# A fitted model's guesses

ML-r2SCAN with HSE06's shift run on hafnium strontium lanthanum oxide glass (Sr/(Hf+Sr+La) = 0.14, La/(Hf+Sr+La) = 0.11) (remark: a learned potential made the glass; this method failed a lab check) finished: predicted Tauc-plot optical bandgap = 5.54 eV
ML-r2SCAN+rVV10 run on Ta3P2 (P63/mmc), (10-10) surface finished: work function φ = 4.53 eV